| crystal | space group | system | theory | remark | result |
|---|---|---|---|---|---|
| Pb₂AsCuTe₂S₃ | Pmmn, No. 59 | - | ML-r2SCAN+rVV10 | - | bare plasma frequency ωpl 1.7 eV |
| amorphous Hf₁₀Si₃₂Te₁₁Se₄₇ (at.%) | - | - | ML-r2SCAN+rVV10 | a learned potential made the glass | formation energy per atom -0.4 eV per atom |
| interface between ZrIr₂ and ZnS (001) | - | - | ML-r2SCAN with HSE06 band edges | this method failed a lab check | n-type SBH 0.9 eV |
| K₂HfI₅Cl | I4mm, No. 107 | - | ML-HSE06 | - | estimated band-gap energy 2.7 eV |
| sodium cadmium tin sulfide (Na₂CdSnS₄) | P3̄m1, No. 164 | temperature: 300 | ML-r2SCAN+rVV10 | - | κL (avg., isotopically pure, 300 K, r2SCAN-BTE) 2.6 W m⁻¹ K⁻¹ |
| C₁₁H₁₁N₃ | C2, No. 5 | - | ML-r2SCAN+rVV10 | - | CBM effective mass 5 m_e |
| amorphous (Al₂O₃)₀.₃₃₃(GeO₂)₀.₆₆₇ | - | - | ML-HSE06 | a learned potential made the glass | estimated gap with tail states 4.8 eV |
| iron yttrium oxide (Fe₆Y₂O) | I4̄2d, No. 122 | (110) surface | ML-r2SCAN | - | surface formation energy 1.7 J/m^2 |
| Pt (001)/B-terminated NbB₂ (0001) stack | - | - | ML-r2SCAN+rVV10 | this method failed a lab check | work of separation W_sep 4.5 J/m^2 |
| Rh2Ge on AlGaN2(000-1) | - | - | ML-r2SCAN with HSE06 band edges | this method failed a lab check | n-type SBH 2.5 eV |
| interface of SrHfₓTi₁₋ₓO₃ (x = 0.5) with BaSnₓTi₁₋ₓO₃ (x = 0.25), coherently strained to (001)-oriented Sr₀.₅Pb₀.₅HfO₃ | - | - | an ML model of a dielectric-dependent hybrid+SOC | this method failed a lab check | conduction band offset ΔEc (positive if lower in SrHf₀.₅Ti₀.₅O₃) -1.0 eV |
| Ti-Mn-Co compound Ti₃Mn₂Co | P4/mmm, No. 123 | neutral V_{Mn}, Mn-rich | ML-r2SCAN | - | ΔEf 1.7 eV |
| SiSeS | P2₁/c, No. 14 | Hᵢ, in the growth regime where the defect forms most readily | ML-r2SCAN+rVV10 with HSE06 band edges | further charges may be stable | energy of defect formation with the Fermi level at the gap centre 1.8 eV |
| La-Co-Cu compound La₂Co₃Cu | R3̄m, No. 166 | - | ML-r2SCAN | - | estimated band-gap energy 0.0 eV |
| Ge₂O₂I | I4/mmm, No. 139 | - | ML-r2SCAN+rVV10 | - | B0 61 GPa |
| Sr3In2N4 | C2/c | (001) surface, from the bulk band edges | ML-r2SCAN | - | IP 3.1 eV |